ML estimates

We ran ML-DFT (r2SCAN) on the c-BN(110)/ZrB₂ interface and found that its energy per unit interface area is 4.19 J m⁻².
When tetragonal ordered Zr₀.₅Ti₀.₅CuSn₂ (P4mm, tetragonal) is calculated with ML-DFT (r2SCAN), the plasma energy ħω_p is 3.88 eV.
When the Mg₂Sn(111)/Ge₃N₄(10-10) interface is calculated with ML-r2SCAN+rVV10 with HSE06 band edges, the valence band offset (Mg₂Sn relative to Ge₃N₄) is 2.35 eV.
We ran ML-r2SCAN+rVV10 on a neutral missing tellurium atom (V_Te) in trigonal CaLa₂Te₃ (P-3m1, trigonal) (Te-rich) and found that its ΔE_f is 4.43 eV.
We ran ML-r2SCAN+U on Ca3Ge2O7 (I4/mmm) and found that its predicted energy band gap is 3.24 eV.
When RuSi8As8S7 (P1) is calculated with ML-r2SCAN+rVV10, the CBM effective mass is 0.80 m₀.
We ran ML-r2SCAN+rVV10 on non-crystalline Si₃₄.₈Al₅.₇O₂₂.₆N₃₆.₉ (remark: a learned potential made the glass) and found that its E_form is -1.73 eV atom⁻¹.
We ran ML-DFT (r2SCAN) on monoclinic CrGeO₃(OH) (P2₁, monoclinic) (at 300 K) and found that its lattice thermal conductivity κ_pure of isotopically pure material is 22.5 W/m·K.
We ran ML-DFT (r2SCAN) on orthorhombic RhNi₂Sn₆ (Immm, orthorhombic) and found that its elastic shear modulus is 40.3 GPa.
We ran ML-DFT (r2SCAN) on monoclinic CsRbIn₂Sn₂Se₆S (P2₁/c, monoclinic) and found that its electronic dielectric constant is 5.40.
We ran ML-r2SCAN+rVV10 on Ag₃AsS₃(11-20)/AgYTe₂(101) (remark: this method failed a lab check) and found that its separation work is 0.72 J m⁻².
When GaO₂H(100) with a CrO₂(100) overlayer is calculated with ML-r2SCAN+rVV10 with HSE06 band edges (remark: this method failed a lab check), the electron injection barrier is 3.47 eV.
When Ir in the Mo matrix (T = 500 K) is calculated with ML-DFT (r2SCAN), the Gibbs free energy of grain boundary segregation is -1.30 eV.
We ran ML-r2SCAN with HSE06 band edges on the Si(111)/Ti₃Rh₅ interface, with Te segregation (remark: this method failed a lab check) and found that its electron injection barrier is 0.43 eV.
We ran ML-DFT (r2SCAN) on trigonal YSc₂N₃ (P-3m1, trigonal) and found that its predicted energy band gap is 0.34 eV.
We ran ML-r2SCAN+rVV10 on F-43m CdTe(100) on P63/mmc ScAl3C3(0001) (remark: this method failed a lab check) and found that its separation work is 1.56 J m⁻².
When the ZnO(0001)/VN interface is calculated with ML-r2SCAN with HSE06 band edges (remark: this method failed a lab check), the electron injection barrier is -0.34 eV.
We ran ML-r2SCAN+rVV10 on triclinic KGdCl₄ (P-1, triclinic) and found that its predicted energy band gap is 3.90 eV.
We ran ML-DFT (r2SCAN) on the (201) surface plane of orthorhombic ScSeS (Pnma, orthorhombic) and found that its specific surface energy is 0.36 J m⁻².
We ran an ML model of a dielectric-dependent hybrid with spin–orbit coupling on β-Al0.75Ga1.25O3/β-Al1.25In0.25Ga0.5O3 on β-Al0.5Ga1.5O3(−201) (remark: this method failed a lab check) and found that its valence band offset (β-Al₀.₇₅Ga₁.₂₅O₃ relative to β-Al₁.₂₅In₀.₂₅Ga₀.₅O₃) is -0.04 eV.
We ran ML-DFT (r2SCAN) on triclinic Li₄Ta₂O₇ (P-1, triclinic) (at 300 K) and found that its lattice thermal conductivity κ_pure of isotopically pure material is 3.3 W/m·K.
When tetragonal Zr₄NiPt (I422, tetragonal) is calculated with ML-DFT (r2SCAN), the predicted energy band gap is 0.00 eV.
When crystalline NbZrN₂ deposited on a-SiO₂ is calculated with ML-DFT (r2SCAN) (remark: a learned potential made the glass), the work of separation with slabs frozen at the interface geometry is 0.79 J m⁻².
When the (10-1) surface plane of monoclinic Na₄Te₃O₃ (P2₁, monoclinic) is calculated with ML-r2SCAN+rVV10, the E_vac − E_VBM is 4.42 eV.
When the ZnSe(001)/CoAl interface is calculated with ML-DFT (r2SCAN), the energy per unit interface area is 1.22 J m⁻².
We ran ML-r2SCAN+rVV10 on monoclinic Cs₂BaUTl₂Cu₂Te₆ (C2/m, monoclinic) and found that its CBM effective mass is 4.5 m₀.
We ran ML-DFT (r2SCAN) on HfNbAl6 (P4/mmm) and found that its enthalpy of formation is -0.45 eV atom⁻¹.
When crystalline TaZrN₂ deposited on a-HfO₂, interfacial oxygen 7 nm⁻² is calculated with ML-DFT (r2SCAN) (remark: a learned potential made the glass), the work of separation with slabs frozen at the interface geometry is 4.52 J m⁻².
When Pd(111)/BaSnO₃(100) is calculated with ML-r2SCAN+rVV10 (remark: this method failed a lab check), the separation work is 1.79 J m⁻².
We ran ML-r2SCAN+rVV10 on rhombohedral Rb₃AgS₂ (R-3c, rhombohedral) (at 300 K) and found that its lattice thermal conductivity κ_pure of isotopically pure material is 1.13 W/m·K.
We ran an ML model of the study of a defect (r2SCAN+rVV10, against HSE06's band edges) on interstitial P in PrTeI (Pmmn) (remark: further charges may be stable) and found that its defect formation energy (DFE) with E_F at the center of the band gap, under defect-favoring growth conditions is 2.11 eV.
When the SrHfO₃/CaHfO₃ interface on a (001) SrTiO₃ substrate is calculated with an ML model of a dielectric-dependent hybrid with spin–orbit coupling (remark: this method failed a lab check), the valence band offset (SrHfO₃ relative to CaHfO₃) is -0.07 eV.